Predictions of a model fitted to DFT (not first-principles results)

Calculations on non-crystalline AlSiTiOxNy (Al:Si:Ti = 59:35:6, O:N = 63:37) with ML-HSE06 (remark: a learned potential made the glass) yield an estimated band gap including tail states of 3.39 eV. With ML-r2SCAN, we obtain for amorphous Si53Sr42Pd5 oxynitride with 34% N (remark: a learned potential made the glass) an estimated band gap including tail states of 2.66 eV. Calculations on non-crystalline Ga₀.₀₄Ge₀.₃₅Te₀.₆₁ with ML-r2SCAN+D3 (remark: a learned potential made the glass) yield an estimated band gap excluding tail states of 0.92 eV. Calculations on non-crystalline Ga₀.₁₃As₀.₂₆Te₀.₅₂Se₀.₀₉ with ML-r2SCAN+D3 (remark: a learned potential made the glass) yield an estimated band gap excluding tail states of 1.07 eV. Calculations on non-crystalline Al₀.₄₆Mg₀.₃₂Si₀.₁₄Ti₀.₀₈O₁.₄₅ with ML-HSE06 (remark: a learned potential made the glass) yield an estimated band gap including tail states of 4.70 eV. With ML-r2SCAN+D3, we obtain for amorphous As23Te77 (remark: a learned potential made the glass) an estimated band gap excluding tail states of 0.89 eV. Calculations on amorphous Al35Sc34Se31 oxide with ML-r2SCAN (remark: a learned potential made the glass) yield an estimated band gap including tail states of 3.54 eV. With ML-r2SCAN+D3, we obtain for non-crystalline Si₀.₀₇As₀.₁₅Te₀.₂₇S₀.₅₁ (remark: a learned potential made the glass) an estimated band gap excluding tail states of 1.47 eV. With ML-HSE06, we obtain for non-crystalline Al₀.₅₅Sr₀.₃₃Si₀.₁₂O₁.₃₉₅ (remark: a learned potential made the glass) an estimated band gap including tail states of 5.01 eV. With ML-r2SCAN, we obtain for non-crystalline SiTiAlOxNy (Si:Ti:Al = 48:33:19, O:N = 63:37) (remark: a learned potential made the glass) an estimated band gap including tail states of 1.98 eV. Calculations on non-crystalline Si₀.₅₅Sc₀.₃₁Al₀.₁₄O₁.₇₇₅ with ML-HSE06 (remark: a learned potential made the glass) yield an estimated band gap including tail states of 5.61 eV. With ML-HSE06, we obtain for amorphous Mg56Al33Si6Ti5 oxide (remark: a learned potential made the glass) an estimated band gap including tail states of 4.74 eV. Calculations on non-crystalline Si₀.₅₅La₀.₃₈Al₀.₀₇O₁.₇₇₅ with ML-HSE06 (remark: a learned potential made the glass) yield an estimated band gap including tail states of 5.78 eV. With ML-HSE06, we obtain for non-crystalline Mg₀.₄₅Y₀.₃₄Ta₀.₁₂Si₀.₀₉O₁.₄₄ (remark: a learned potential made the glass) an estimated band gap including tail states of 5.07 eV. With ML-HSE06, we obtain for non-crystalline Al₀.₄₁Si₀.₂₁La₀.₂₁Sc₀.₁₇O₁.₆₀₅ (remark: a learned potential made the glass) an estimated band gap including tail states of 5.53 eV. Calculations on amorphous As6Sb7S81Se6 with ML-r2SCAN+D3 (remark: a learned potential made the glass) yield an estimated band gap excluding tail states of 1.95 eV. Calculations on non-crystalline Al₀.₅₄Te₀.₄₆O₁.₇₃ with ML-HSE06 (remark: a learned potential made the glass) yield an estimated band gap including tail states of 3.90 eV. Calculations on non-crystalline SiAlOxNy (Si:Al = 53:47, O:N = 64:36) with ML-r2SCAN (remark: a learned potential made the glass) yield an estimated band gap including tail states of 3.49 eV. With ML-HSE06, we obtain for non-crystalline Ga₀.₁₁Sb₀.₁₅Te₀.₃₃Se₀.₄₁ (remark: a learned potential made the glass) an estimated band gap excluding tail states of 1.41 eV. With ML-r2SCAN, we obtain for non-crystalline SiAlYOxNy (Si:Al:Y = 58:36:6, O:N = 80:20) (remark: a learned potential made the glass) an estimated band gap including tail states of 3.73 eV. Calculations on non-crystalline Si₀.₀₉As₀.₀₄Se₀.₈₇ with ML-r2SCAN+D3 (remark: a learned potential made the glass) yield an estimated band gap excluding tail states of 1.74 eV. Calculations on non-crystalline Sb₀.₃₂Se₀.₆₈ with ML-r2SCAN+D3 (remark: a learned potential made the glass) yield an estimated band gap excluding tail states of 1.05 eV. With ML-r2SCAN, we obtain for non-crystalline Si₀.₈₅Ta₀.₁₅O₂.₀₇₅ (remark: a learned potential made the glass) an estimated band gap including tail states of 4.47 eV. Calculations on amorphous S72La24Ti4 oxide with ML-r2SCAN (remark: a learned potential made the glass) yield an estimated band gap including tail states of 3.53 eV. With ML-r2SCAN, we obtain for non-crystalline Al₀.₅₇Mg₀.₂₇Si₀.₁₆O₁.₄₄₅ (remark: a learned potential made the glass) an estimated band gap including tail states of 4.01 eV. With ML-r2SCAN+D3, we obtain for non-crystalline Ge₀.₃₉Si₀.₀₄Sb₀.₀₆Se₀.₁₂S₀.₃₉ (remark: a learned potential made the glass) an estimated band gap excluding tail states of 1.64 eV. With ML-HSE06, we obtain for non-crystalline Ge₀.₁₇Sb₀.₃₁Te₀.₅₂ (remark: a learned potential made the glass) an estimated band gap excluding tail states of 1.19 eV. With ML-HSE06, we obtain for non-crystalline Si₀.₁₃As₀.₃₄Te₀.₀₉Se₀.₄₄ (remark: a learned potential made the glass) an estimated band gap excluding tail states of 2.17 eV. Calculations on non-crystalline Ge₀.₁₉Te₀.₃₁Se₀.₅ with ML-r2SCAN+D3 (remark: a learned potential made the glass) yield an estimated band gap excluding tail states of 1.35 eV. With ML-r2SCAN, we obtain for non-crystalline Si₀.₆₁La₀.₃₉O₁.₈₀₅ (remark: a learned potential made the glass) an estimated band gap including tail states of 4.57 eV. With ML-r2SCAN, we obtain for amorphous Ta55Si35Ti10 oxynitride with 10% N (remark: a learned potential made the glass) an estimated band gap including tail states of 2.87 eV. Calculations on non-crystalline SiTaOxNy (Si:Ta = 82:18, O:N = 70:30) with ML-r2SCAN (remark: a learned potential made the glass) yield an estimated band gap including tail states of 2.43 eV.